Surrogate-model predictions

3C-SiC, F_Si-V_Si pair, q = 0
functional: ML-predicted r2SCAN
rate-limiting migration barrier: 6.4 eV

polar orthorhombic HfO2, interstitially diffusing Sc in charge state +1
functional: ML-predicted r2SCAN
hopping barrier for long-range diffusion: 2.31 eV

CuAu-I ordered InGaAs2 (space group P-4m2), Be on Ga's site next to interstitial Fe, an ordered alloy
functional: surrogate HSE06
binding energy in the neutral charge state: 1.12 eV

wurtzite GaN, one K atom in an interstitial position next to one Be atom in place of a host Ga atom
functional: estimated HSE06
complex binding energy with E_F at mid-gap: 0.9 eV

rutile SnO2, substitutional Y on the Sn sublattice paired with Zn in place of one Sn atom
functional: surrogate HSE06
binding energy (positive if they attract) (Y_Sn(0) + Zn_Sn(0) → Y_Sn–Zn_Sn(0)): 1.28 eV

orthorhombic YF3, La_int(+3)
functional: estimated HSE06
migration energy: 2.03 eV

AlN (space group P63mc), interstitial C diffusion, wurtzite, charge 0
functional: estimated r2SCAN
migration barrier: 1.67 eV

beta-Si3N4 (space group P63/m), La on Si's site next to interstitial O
functional: ML-HSE06
binding energy with the Fermi level at the conduction band's bottom: -3.03 eV

molybdenite (MoS2) (space group P63/mmc), Mg on Mo's site next to interstitial S
functional: ML-estimated HSE06
pair binding energy for a Fermi level at the conduction band's bottom: 0.95 eV

monoclinic ZrO2, Ca on Zr's site next to Re on Zr's site
functional: surrogate HSE06
pair binding energy (Ca_Zr(-2) + Re_Zr(+1) → Ca_Zr–Re_Zr(-1)): 0.59 eV

alpha-Al2O3, complex of P at a site normally held by O and Ga occupying one Al site at nearest-neighbour separation
functional: surrogate HSE06
energy gain upon Ga_Al(0) + P_O(+2) → Ga_Al–P_O(+2): 0.44 eV

TiO2 (space group P42/mnm), Sb migration by the vacancy mechanism, rutile, on Ti's site, paired with a vacancy of Ti, charge -3
functional: estimated r2SCAN
migration energy: 2.27 eV

HfZrO4 (space group Pc), Mg on Zr's site next to a vacancy of O, an ordered alloy
functional: ML-HSE06
charge-conserving binding energy for Mg_Zr(-2) + v_O(+1) → Mg_Zr–v_O(-1): 0.77 eV

MgO (space group Fm-3m), one Ti atom in place of a host Mg atom in the first coordination shell of a single As atom replacing O
functional: estimated HSE06
binding energy associated with As_O(+2) + Ti_Mg(+2) → As_O–Ti_Mg(+4): -0.91 eV

hexagonal La2O3 (space group P-3m1), complex of phosphorus replacing a lanthanum atom and rhenium in place of one lanthanum atom
functional: ML-HSE06
binding energy of the +4 complex: 0.5 eV

alpha-quartz GeO2 (space group P3121), Cd on the Ge site next to P in place of one Ge atom
functional: ML-predicted HSE06
defect-pair binding energy for Cd_Ge(+1) + P_Ge(+1) → Cd_Ge–P_Ge(+2): 0.27 eV

α-quartz SiO2, Br on the O sublattice adjacent to an interstitial Cr atom
functional: ML-estimated HSE06
association energy for Br_O(+1) + Cr_i(0) → Br_O–Cr_i(+1): 1.01 eV

zinc-blende SiGe (space group F-43m), extra H atom between lattice sites in the first coordination shell of the H-on-Si substitution, an ordered alloy
functional: ML-HSE06
binding energy (positive if they attract) (H_Si(-2) + H_i(+1) → H_Si–H_i(-1)): 1.83 eV

zircon, ZrSiO4, Al-on-Zr substitution paired with the Li_Si substitutional defect at nearest-neighbour distance
functional: estimated HSE06
remark: shallow levels aren't counted
energy of the -2/-3 transition above the valence band top: 2.77 eV

TiC, vacancy-assisted H on Ti sites (with V_Ti), rock-salt
functional: ML-estimated r2SCAN
energy barrier for diffusion (excluding formation): 3.4 eV

InGaZnO4 (space group P2/m), nearest-neighbor pair of W in place of one In atom and substitutional Ge on the In sublattice, an ordered alloy
functional: estimated HSE06
energy lowering upon pairing, Ge_In(+1) + W_In(+2) → Ge_In–W_In(+3): -0.51 eV

GaP (space group F-43m), migration of interstitial cobalt, zinc-blende, charge +2
functional: ML-HSE06
migration energy: 0.76 eV

silicon, Ag on Si's site next to interstitial Mn
functional: ML-HSE06
binding energy (Fermi level at the conduction band's bottom): 1.82 eV

bixbyite Y2O3, Ga on Y's site next to Ta on Y's site
functional: ML-predicted HSE06
energy lowering upon pairing, Ga_Y(-1) + Ta_Y(0) → Ga_Y–Ta_Y(-1): 0.89 eV